Machine-learning estimates, not calculations

Compound  Symmetry  Case  Method  Remark  Result
α-quartz SiO2  -  nearest-neighbor pair of P in place of one Si atom and a Be_Si substitution  ML-predicted HSE06  shallow levels aren't counted  transition level below conduction band (-1/-3) 0.14 eV
HfSiO4  I41/amd  Mo in place of one Si atom paired with an Y atom occupying a Hf site  ML-predicted HSE06  shallow levels aren't counted  distance of the -2/-3 level below the conduction band 0.34 eV
rutile GeO2  P42/mnm  Zr_Ge substitution beside substitutional Be on the Ge sublattice  surrogate HSE06  shallow levels aren't counted  energy of the 0/-1 transition below the conduction band bottom 2.81 eV
zinc-blende GaAs  F-43m  Se_As-Ti_Ga complex  ML-HSE06  shallow levels aren't counted  depth of the +1/0 level below the CBM 0.02 eV
C  Fd-3m  O replacing a C atom next to a Fe interstitial  ML-estimated HSE06  shallow levels aren't counted  +2/+1 thermodynamic level below the CBM 4.86 eV
zinc-blende InP  -  As occupying one In site next to substitutional In on the P site  ML-HSE06  shallow levels aren't counted  CBM-referenced depth of ε(0/-1) 0.13 eV
alpha-Al2O3  R-3c  nearest-neighbor pair of oxygen substituting for aluminum and substitutional chlorine on the oxygen sublattice  surrogate HSE06  shallow levels aren't counted  transition level below conduction band (-4/-5) 0.57 eV
bixbyite Y2O3  -  F on O's site next to S on O's site  ML-estimated HSE06  shallow levels aren't counted  CBM-referenced depth of ε(+3/+1) 4.2 eV